# Learned estimates of DFT results for known or invented materials (not simulated directly)

Im-3m Ra(111) on P63/mmc InSe(0001) was studied in ML-r2SCAN+rVV10 (remark: this method failed a lab check), where its W_sep equals 1.4 J/m^2.
Within ML-r2SCAN+rVV10, Ir(100) on a NiGe(001) substrate (remark: this method failed a lab check) is found to have a W_sep of 4.1 J/m^2.
SnO monolayer in contact with Rh(100) was studied in ML-r2SCAN+rVV10 with HSE06 band edges (remark: this method failed a lab check), where its E_c − E_F at the interface equals 2.1 eV.
Within ML-r2SCAN meta-GGA, Ba2Zn4Ti3Sn (P-4m2) is found to have a rigidity modulus of 25 GPa.
hexagonal LaPuH2Cl4 (P-6m2) was studied in ML-HSE06 hybrid DFT, where its estimated energy band gap equals 3.4 eV.
hexagonal ZnTi3N2 (P63/mmc) was studied in ML-DFT (PBEsol), where its B_0 equals 182 GPa.
the Ga0.1875Al0.8125As/Ga0.6875In0.3125As heterojunction, (001) orientation, at the in-plane lattice constant of GaAs was studied in ML-HSE06 + spin-orbit coupling (remark: this method failed a lab check), where its CBO (In0.3125Ga0.6875As − Al0.8125Ga0.1875As) equals -0.5 eV.
Sb3Tl on amorphous Al2O3 was studied in ML-r2SCAN meta-GGA (remark: a learned potential made the glass), where its unrelaxed W_sep equals 0.3 J/m^2.
Within ML-r2SCAN+rVV10, WS2(0001) on a SnO(001) substrate (remark: this method failed a lab check) is found to have a W_sep of 0.3 J/m^2.
hexagonal cobalt ditelluride (10-10) (P63mc) was studied in ML-r2SCAN+rVV10, where its surface energy σ equals 0.6 J/m^2.
Within ML-HSE06 + spin-orbit coupling, InP0.625Sb0.375/InP on GaSb(001) (remark: this method failed a lab check) is found to have a VBO (InP0.625Sb0.375 − InP) of 0.4 eV.
Y on Ge's site in Ge(SeO3)2 (P21/c) was studied in ML-r2SCAN with HSE06 band edges (remark: further charges may be stable), where its (0/-) charge transition level above the VBM equals 1.4 eV.
ZnPdF6(0001) on a ZnGeO3(0001) substrate was studied in ML-r2SCAN+rVV10 (remark: this method failed a lab check), where its W_sep equals 0.8 J/m^2.
Within ML-r2SCAN meta-GGA, a VGe2 contact on InAlAs2(110) is found to have an interfacial energy of 1.1 J/m^2.
Within ML-r2SCAN meta-GGA, a-Si–Al–B–O (14.8 at.% Si, 14.8 at.% Al, 7.4 at.% B and 63 at.% O) (remark: a learned potential made the glass) is found to have a static relative permittivity of 5.0.
Within ML-r2SCAN+rVV10 with HSE06 band edges, Pm-3m LaPb3(110) on Fd-3m ZnAl2O4(110) (remark: this method failed a lab check) is found to have an E_c − E_F at the interface of 2.1 eV.